Properties predicted by machine learning for real and hypothetical materials

- Ta2O3(TeO3)2 in P21/c: ML-r2SCAN E_form -2.2 eV/atom
- In8Ge3Te4S in C2/m: ML-r2SCAN+rVV10 E_form -0.2 eV/atom
- Ti4In4CuAg3Pd4 in Cmc21: ML-r2SCAN E_form -0.3 eV/atom
- Ba2Ni5Ga4 in Fmmm: ML-r2SCAN E_form -0.3 eV/atom
- CoTePtRh in C2/m: ML-r2SCAN E_form -0.1 eV/atom
- YbYLuScW4 in Cm: ML-r2SCAN E_form 0.1 eV/atom
- Na9LuV4S9O7 in P31: ML-r2SCAN E_form -1.9 eV/atom
- Y7GaSb3Se8 in Pca21: ML-r2SCANh E_form -1.8 eV/atom
- NdMg2Ni9 in R-3m: ML-r2SCAN E_form -0.2 eV/atom
- ScAsSe3 in R3m: ML-r2SCAN+rVV10 E_form -1.0 eV/atom
- MnAu5Al2 in Pbam: ML-r2SCAN E_form -0.3 eV/atom
- lanthanum(III) oxide in P21/m: ML-r2SCANh E_form -3.7 eV/atom
- NaCuMoIrO4 in I-4m2: ML-r2SCAN+U E_form -1.3 eV/atom
- Li3In3GeS4Se4 in P-4: ML-r2SCAN+rVV10 E_form -0.9 eV/atom
- Lu15Sc10Sn9Pb6O5 in P-6m2: ML-r2SCAN E_form -1.3 eV/atom
- Sb2SiSe4 in R3m: ML-r2SCAN+D4 E_form -0.2 eV/atom